Crystal; Symmetry; System; Method; Remark; Result
(0001) Mg₃Mn₅Si surface; P6₃/mcm; -; ML-r2SCAN; -; work function 3.76 eV
Au₂Ag₉CuCa₈Ba₄; I4/mmm; -; ML-r2SCAN; -; enthalpy of formation -0.30 eV per atom
Nb(110) contact to Cu₃TaSe₄(110); -; -; ML-r2SCAN+rVV10 with HSE06 band edges; this method failed a lab check; n-type Schottky barrier height 0.85 eV
arsenic trisulfide (As₂S₃); P2₁/c; point defect Mo(As); ML-DD-RSH-CAM; further charges may be stable; transition level ε(0/+) measured from the VBM 1.12 eV